Properties predicted by machine learning for materials that may not exist.

ML-r²SCAN run on Hf3Ag on amorphous Al2O3 with 4.5 O/nm² between them (remark: a learned potential made the glass) finished: unrelaxed work of separation = 2.92 J/m²
ML-r²SCAN+rVV10 with HSE06 band edges run on hexagonal AgCoO₂(0001)/cubic ScF₃(110) finished: valence offset (film less substrate) = 5.52 eV
ML-r²SCAN run on PdIrPoO₆ (P-31c, no. 163), interchange of one Ir atom and one Po atom, charge: 0 finished: energy to exchange two nearby atoms = 1.62 eV
ML-r²SCAN+rVV10 with HSE06 band edges run on Ag2CdSnSeS3 (Cm), F on S's site, in the growth that favours it most (remark: further charges may be stable) finished: formation energy with Fermi level in mid gap = 1.08 eV
ML-r²SCAN+rVV10 run on tetragonal ZrO₂(100)/rhombohedral InGaZnO₄(11-20) stack (remark: this method failed a lab check) finished: work of separation = 1.75 J/m²
ML-r²SCAN+rVV10 run on tetragonal Fe₂B(101)/antifluorite Ir₂P(110) stack (remark: this method failed a lab check) finished: work of separation = 4.10 J/m²
ML-r²SCAN run on Zr₂PS(0001) surface (R3m, no. 160) finished: surface energy = 1.11 J/m2
ML-r²SCAN run on Ba₃Zn₂ (P4/mmm, no. 123) finished: shear modulus = 11.7 GPa